Estimated by a model fitted to DFT

When face-centered cubic Pt(111) on a rhombohedral RbHoSe₂(112̄0) substrate is calculated with ML-r2SCAN+rVV10 (remark: this method failed a lab check: work of separation), the work of separation is 1.59 J/m².

We ran ML-r2SCAN+rVV10 on TiSi₂(010) (Cmcm) on a tetragonal Cu₂CdSiTe₄(110) substrate (remark: this method failed a lab check: work of separation) and found that its work of separation is 1.52 J/m².

We ran ML-r2SCAN+rVV10 on hexagonal NbB₂(0001) on a fluorite-type PtIn₂(111) substrate and found that its work of separation is 2.97 J/m².

We ran ML-r2SCAN+rVV10 on Fm-3m NbN(100) on Fm-3m CoSi2(110) and found that its work of separation is 2.38 J/m².

We ran ML-r2SCAN+rVV10 on pyroxene-type BiGaO₃(010) on a hexagonal ZnO(101̄0) substrate and found that its work of separation is 0.69 J/m².

When cubic RbH(100) on a hexagonal LaSeF(101̄0) substrate is calculated with ML-r2SCAN+rVV10, the work of separation is 0.52 J/m².

When body-centered cubic W(111) on a hexagonal SrPd₅(101̄0) substrate is calculated with ML-r2SCAN+rVV10, the work of separation is 4.87 J/m².

When 4H-CdBr₂(0001) on an α-Li₃N(101̄0) substrate is calculated with ML-r2SCAN+rVV10, the work of separation is 0.34 J/m².

We ran ML-r2SCAN+rVV10 on rhombohedral HgIn(101̄4) on a ζ-Fe2N-type W₂C(101) substrate and found that its work of separation is 2.79 J/m².

We ran ML-r2SCAN+rVV10 on CsCl-type TiRe(110) on a hexagonal Hf₅Ge₃(101̄0) substrate and found that its work of separation is 5.12 J/m².

We ran ML-r2SCAN+rVV10 on hexagonal Co(0001) on a hexagonal BaAgP(0001) substrate (remark: this method failed a lab check: work of separation) and found that its work of separation is 0.86 J/m².

We ran ML-r2SCAN+rVV10 on trigonal Ag₂F(011̄1) on an orthorhombic PtSi(100) substrate and found that its work of separation is 2 J/m².

We ran ML-r2SCAN+rVV10 on Fd-3m YNi2(111) on Cmcm BaPd(010) and found that its work of separation is 1.72 J/m².

When monoclinic CoGe(100) on a chalcopyrite CaGeN₂(110) substrate is calculated with ML-r2SCAN+rVV10 (remark: this method failed a lab check: work of separation), the work of separation is 1.44 J/m².

When Fd-3m Mg2GeO4(110) on P212121 Ag2SiO3(001) is calculated with ML-r2SCAN+rVV10, the work of separation is 1.33 J/m².

We ran ML-r2SCAN+rVV10 on Ti(0001) on a B-ended ScB₂(112̄1) substrate (remark: this method has passed no lab check, and failed one on pairs that react) and found that its work of separation is 5.29 J/m².

When CrB-type TaB(001) on an orthorhombic Ag₃Sn(021) substrate is calculated with ML-r2SCAN+rVV10, the work of separation is 2.63 J/m².

We ran ML-r2SCAN+rVV10 on cubic HfW₂(111) on a hexagonal Co(101̄0) substrate and found that its work of separation is 4.79 J/m².

We ran ML-r2SCAN+rVV10 on CuAu-type NbIr(100) on a tetragonal Hf₃Te₂(001) substrate and found that its work of separation is 2.06 J/m².

When P4/mmm TiAlN2(001) [rock salt (100)] on Pnma SrZrO3(010) is calculated with ML-r2SCAN+rVV10 (remark: this method failed a lab check: work of separation), the work of separation is 2.75 J/m².

When cubic ErAuSn(110) on an orthorhombic Sc₂Te₃(001) substrate is calculated with ML-r2SCAN+rVV10, the work of separation is 1.32 J/m².

When bcc Cs(110) on a cubic ZnTe(100) substrate is calculated with ML-r2SCAN+rVV10 (remark: this method failed a lab check: work of separation), the work of separation is 0.73 J/m².

When Re(0001) on a NaTaO₃(120) substrate is calculated with ML-r2SCAN+rVV10 (remark: this method failed a lab check: a work of adhesion's change between two substrates), the work of separation is 1.21 J/m².

We ran ML-r2SCAN+rVV10 on MgCu2-type ScNi₂(111) on a tetragonal FeNi(001) substrate and found that its work of separation is 4.43 J/m².